Estimates, from a fitted model

Each compound, then its ML-estimated band-gap energy [electronvolts]
F₂ | 6.13
Ca₃Bi₂O₆ | 3.20
C₄H₁₉Cs₁₉Cd₇N₄Se₁₉ | 2.43
Li0.96CrP2N0.04O7 | 3.28
SmBi₂N₀.₁Cl₀.₉O₄ | 2.33
CuCrN₂ | 0.83
SrCd₀.₉₉Mg₀.₀₁SiS₄ | 3.60
Rb₂PdSe₂ | 1.52